These calculated values have been blurred a little, so none is exact

compound  space group  system  method  remark  result
bulk 2H-MoS2  -  nearest-neighbor pair of a H atom at an interstitial site and Se at a S site  approximate HSE06  -  transition level above valence band (+1/0) 0.76 eV
4H-SiC  -  Ga atom occupying a Si site next to Ti at a Si site  approximate HSE06  -  transition level above valence band (0/-1) 0.37 eV
monoclinic HfO2  -  single La atom replacing Hf and substitutional S on the O site side by side  approximate HSE06  a level of La_Hf–S_O may be missing  location of ε(+1/-1) above the valence band edge 2.1 eV
α-Al2O3  -  Hf at an Al site paired with a Si_Al substitution  approximate HSE06  -  location of ε(0/-2) above the valence band edge 7.72 eV
HfSiO4  I41/amd  V_O-V_O pair  approximate HSE06  -  +4/+2 charge-state transition energy above the VBM 3.61 eV
InGaZnO4  P2/m  gallium vacancy beside nitrogen at an oxygen site, an ordered alloy  approximate HSE06  the host may rearrange around N_O–v_Ga(+2); the host may rearrange around N_O–v_Ga(+1)  transition level above valence band (+2/+1) 2.18 eV
monoclinic ZrO2  -  1NN complex of substitutional C on the O site with interstitial F  approximate HSE06  C_O–F_i(-1) can rearrange into a lower defect; the host may rearrange around C_O–F_i(-1); C_O–F_i can rearrange into a lower defect  ε(-1/-3) above the valence band maximum 4.08 eV
silicon  -  Pt on the Si sublattice in the first coordination shell of a single S atom replacing Si  approximate HSE06  -  ε(+2/+1) above the valence band maximum 0.63 eV
hexagonal La2O3  -  Si on La's site next to Si on La's site  approximate HSE06  the host may rearrange around Si_La–Si_La(-2)  transition level above valence band (0/-2) 4.82 eV
low quartz (SiO2)  -  complex of As at a Si site and interstitial O  approximate HSE06  -  +1/0 level relative to the VBM 1.96 eV
monoclinic Ga2O3  -  1NN complex of substitutional Mg on the Ga site with substitutional Ca on the Ga site  approximate HSE06  -  0/-1 thermodynamic level (from VBM) 0.84 eV
Hf0.5Zr0.5O2 in hafnia's polar orthorhombic form, with Hf and Zr in alternate (001) planes  -  nearest-neighbour pair of a single W atom replacing Hf and the Y_Hf substitutional defect  approximate HSE06  -  thermodynamic -1/-2 level above the valence band 5.28 eV
In0.5Ga0.5As, with In and Ga in alternate (001) planes (the real alloy is mostly random)  -  Ga vacancy immediately neighbouring the Zn_Ga substitutional defect  approximate HSE06  Zn_Ga–v_Ga(-2) is lower with its parts further apart; the host may rearrange around Zn_Ga–v_Ga(-2); Zn_Ga–v_Ga can rearrange into a lower defect; at or just beyond a band edge in HSE06  transition level above valence band (-2/-3) 0.64 eV
wurtzite AlN  -  Ca on Al's site next to Zr on Al's site  approximate HSE06  -  transition level above valence band (+2/+1) 0.39 eV
zinc-blende BAs  -  V_B vacancy beside Be at a B site  approximate HSE06  -  position of the -2/-3 level above the VBM 1.72 eV
wurtzite BeO  P63mc  B replacing a Be atom paired with Li on the Be site  approximate HSE06  some electrons of B_Be–Li_Be(-4) may be the host's own; B_Be–Li_Be(-4) may not be converged  transition level above valence band (-2/-4) 8.46 eV